Within ML-r2SCAN meta-GGA, GaEuO₃ (space group R-3, rhombohedral) is found to have a reflectance R (hν < Eg) of 0.141. Within ML-r2SCAN+rVV10 shifted to the HSE06 gap, O₈H₂₄As₆BiN₂RbS₁₂ (space group R-3, rhombohedral) is found to have a RI at 589 nm (along c) of 2.12. AgInGeTe₄ (space group Pnn2, orthorhombic) was studied in ML-r2SCAN+rVV10, where its electron DOS mass mde equals 0.72 m_e. C₆H₃MnN₂O₅ (space group P-1, triclinic) was studied in ML-r2SCAN+rVV10, where its universal anisotropic index equals 7.2. Within ML-r2SCAN meta-GGA, Pu₃Mn₃Zn₂Si (space group P-62m, hexagonal) is found to have a maximum sphere-projected spin moment of 4.62 μ_B. Within ML-r2SCAN meta-GGA, La₃Sc₂Te₇ (space group C2/m, monoclinic) is found to have an electrical resistivity times electron MFP of 84 ×10⁻¹⁶ Ω m². Within ML-r2SCAN meta-GGA, Sc2TiMn (space group Fm-3m) is found to have a spin polarization ratio at the Fermi energy (absolute value) of 29.7 %. Within ML-r2SCAN meta-GGA, RhGaSi (space group F-43m) is found to have a reflectance dip wavelength of 488 nm. RbHoS2 (space group P4/mmm) was studied in ML-r2SCAN meta-GGA, where its zero-point energy equals 28.9 meV/atom. Within ML-r2SCAN meta-GGA, Mn2FeCo2PtAl2 (space group P-4m2) is found to have a Poisson's ratio of 0.260. TaTiP2Ru5Pt5 (space group C2) was studied in ML-r2SCAN meta-GGA, where its rms electron group velocity at EF equals 2.71 ×10⁵ m/s. Na₂ZnTeS (space group P3m1, trigonal) (300 K) was studied in ML-r2SCAN+rVV10, where its lattice part of the thermal conductivity along c equals 0.99 W m⁻¹ K⁻¹. Within ML-r2SCAN meta-GGA, AlPt5 (space group Cmmm) is found to have a CIELAB lightness L* of 84.7. Within ML-r2SCAN meta-GGA, La2MgNi9 (space group R3m) is found to have a spin polarisation P(EF) of -51 %. Mg₂FeInS₄ (space group I-42m, tetragonal) was studied in ML-r2SCAN meta-GGA, where its predicted hydrostatic deformation potential of the gap (dE_g/dlnV) equals 0.77 eV. Within ML-r2SCAN meta-GGA, EuIr₄Sb₁₂ (space group Im-3, cubic) is found to have a modulus of elasticity of 149 GPa.